Formula, Space group, Functional, "Estimated smallest direct band-gap energy E_g,dir [eV]"
rhombohedral InCrO3, R-3, ML-r2SCAN, 2.19
Rb4Be3Cl10, I4/mmm, ML-r²SCAN+U+rVV10, 6.05
rhombohedral Pb3S2O4, R32, ML-r²SCAN+rVV10, 2.46
monoclinic Ag2CaThO4, P2/m, ML-HSE06, 3.63
rhombohedral Li3SiAs3Te7, R3, ML-HSE06, 1.35
monoclinic ordered Sr0.4Ca0.6PdF6, C2, ML-r²SCAN+rVV10, 2.20
trigonal RaPb2OS2, P-3m1, ML-r²SCAN+rVV10, 1.74
Fr2PtP2, Cm, ML-r²SCAN+rVV10, 1.11
monoclinic Mn2ZnGeTe3S, Cm, ML-HSE06, 1.29
monoclinic Sc3Ta4V2N13, P21, ML-HSE06, 1.54
monoclinic Rb3HSe2O8, C2/m, ML-HSE06, 5.99
rhombohedral Mg3Lu4O9, R32, ML-r²SCAN0, 6.15
rhombohedral ordered Cd0.5Zn0.5Te0.5Se0.5, R3m, ML-r2SCAN, 1.08
BaAl2SnO6, P-1, ML-r2SCAN, 4.11
orthorhombic Mn(OH)Rb, Pnma, ML-r²SCAN+U+rVV10, 2.42
chiolite Na5Al3F14, -, ML-HSE06, 9.20
monoclinic Pb2Se5, C2/m, ML-HSE06+D3, 0.93
Ba5O(PO4)3, P63/m, ML-HSE06, 3.09
Ca2AgZn2V2O8(AsO4), I41/acd, ML-r²SCAN+U, 2.48
tetragonal LiNiIrF6, P42nm, ML-HSE06, 4.05
Tl3NiCl7, P4/mbm, ML-HSE06, 2.19
cubic Ca3S2Cl2, I213, ML-HSE06, 4.71
cubic NaMgPb6W3Cl16, Fm-3m, ML-r2SCAN, 1.47
monoclinic Ca5Tl2In12Si5Sb2As2P20, C2, ML-r2SCAN, 1.02
HgGaAsS, Pmm2, ML-HSE06, 0.69
orthorhombic Zr2Nb2O9, Pmmn, ML-HSE06, 4.30
tetragonal CsYHf2O6, I-4m2, ML-r²SCAN0, 6.61
monoclinic RbMgPO4, P21/m, ML-HSE06, 6.40
trigonal NaTlUCl6, P-31c, ML-r²SCAN+U+rVV10, 1.83
monoclinic KIBr4, C2/c, ML-r²SCAN+rVV10, 2.18
monoclinic C20H10O2, C2/c, ML-HSE06, 2.65
monoclinic Li2NiNp3O12, C2/m, ML-HSE06, 2.63